Machine-learning estimates, not calculations

With ML-DFT-HSE06, we obtain for the complex formed by a Cu interstitial and Na incorporated on the Si sublattice (Cu_i–Na_Si) in zircon-type ZrSiO4 (remark: shallow levels aren't counted) a transition level ε(-/2-) measured down from the CBM of 3.1 eV.